Mo2C on SiGe(001) | ML-r2SCAN | interfacial energy 1.47 J m⁻²
NbIr3 on Ga2AsP(110) | ML-r2SCAN | interfacial energy 1.04 J m⁻²